{"compound": "hexagonal V2FePt6 intermetallic", "space_group": "P-62m", "method": "ML-r2SCAN", "plasma energy [eV]": 3.07}
{"compound": "Hf2O", "space_group": "P-31m", "method": "ML-r2SCAN", "unscreened plasma frequency ωp from the r²SCAN functional [eV]": 2.75}
{"compound": "URu4B4", "space_group": "I41/acd", "method": "ML-r2SCAN", "plasma energy [eV]": 1.56}
{"compound": "cubic Sr2PdPt intermetallic", "space_group": "Fm-3m", "method": "ML-r2SCAN", "plasma energy [eV]": 2.04}
{"compound": "hexagonal CaYPd4Sn2 intermetallic", "space_group": "P-6m2", "method": "ML-r2SCAN", "plasma energy [eV]": 5.44}
{"compound": "UNiGa5", "space_group": "P4/mmm", "method": "ML-r2SCAN", "plasma energy [eV]": 3.50}
{"compound": "orthorhombic PPd4Pt4SiZn3", "space_group": "Cmmm", "method": "ML-r2SCAN", "plasma energy [eV]": 4.12}
{"compound": "cubic Bi4Ge3OTa3Te15", "space_group": "F-43m", "method": "ML-r2SCAN", "plasma energy [eV]": 1.10}
{"compound": "monoclinic Au5Ir8La5MgSb", "space_group": "P2_1/c", "method": "ML-r2SCAN", "plasma energy [eV]": 2.27}
{"compound": "Sm2InNi21P6", "space_group": "C2", "method": "ML-r2SCAN", "plasma energy [eV]": 2.01}
{"compound": "orthorhombic Al3Cu2HfIrTi2", "space_group": "Amm2", "method": "ML-r2SCAN", "plasma energy [eV]": 2.41}
{"compound": "orthorhombic AuGe3Ho3SnY3", "space_group": "Immm", "method": "ML-r2SCAN", "plasma energy [eV]": 2.10}
{"compound": "VW2MgB4", "space_group": "C2/m", "method": "ML-r2SCAN", "plasma energy [eV]": 3.86}
{"compound": "Zr3Pd8Ir", "space_group": "R3m", "method": "ML-r2SCAN", "plasma energy [eV]": 2.88}
{"compound": "tetragonal IrPdZnGa intermetallic", "space_group": "I-4m2", "method": "ML-r2SCAN", "plasma energy [eV]": 6.29}
{"compound": "triclinic indium molybdenum nitride InMo3N5", "space_group": "P-1", "method": "ML-r2SCAN", "plasma energy [eV]": 2.04}
{"compound": "La8MoRh2Au", "space_group": "P2/m", "method": "ML-r2SCAN", "plasma energy [eV]": 2.26}
{"compound": "cubic MoIr3Al7 intermetallic", "space_group": "F-43m", "method": "ML-r2SCAN", "plasma energy [eV]": 2.45}
{"compound": "rhombohedral beryllium boride Be5B12", "space_group": "R3m", "method": "ML-r2SCAN, from the Fermi surface", "direction-averaged plasma frequency [eV]": 3.85}
{"compound": "monoclinic Ag3F2Ge10Sr5", "space_group": "P2_1/m", "method": "ML-r2SCAN", "plasma energy [eV]": 2.16}
{"compound": "rhombohedral thallium zirconium selenide TlZr4Se8", "space_group": "R-3m", "method": "ML-r2SCAN+rVV10", "plasma energy [eV]": 2.12}
{"compound": "orthorhombic Al15Zn4Ni53Rh2 intermetallic", "space_group": "Cmcm", "method": "ML-r2SCAN", "plasma energy [eV]": 2.86}
{"compound": "orthorhombic Ca6PtAg intermetallic", "space_group": "Amm2", "method": "ML-r2SCAN", "plasma energy [eV]": 3.07}
{"compound": "orthorhombic AgZn3Al2 intermetallic", "space_group": "Pmc2_1", "method": "ML-r2SCAN", "plasma energy [eV]": 7.05}